# Values estimated by a neural network (not calculations)

[ML-DFT-r2SCAN] GaHf2SbO8 (space group Immm), pair of Ga_Sb and Sb_Ga antisite defects, charge: 0: site-exchange energy for two neighboring atoms = 0.71 eV
[ML-DFT-r2SCAN] ZnBe15O16 (space group P-4m2), Zn and Be on each other's sites, charge: 0: site-exchange energy for two neighboring atoms = -0.11 eV
[ML-DFT-r2SCAN] MnNi (space group Pm-3m), pair of Mn_Ni and Ni_Mn antisite defects, charge: 0: site-exchange energy for two neighboring atoms = 1.53 eV
[ML-r²SCAN+U] CrVO4 (space group C2/m), Cr–V exchange defect, charge: 0: site-exchange energy for two neighboring atoms = 1.95 eV